At the ML-r2SCAN level, AgBa on amorphous HfSiO4 (remark: a learned potential made the glass) shows an unrelaxed work of adhesion of 2.01 J/m².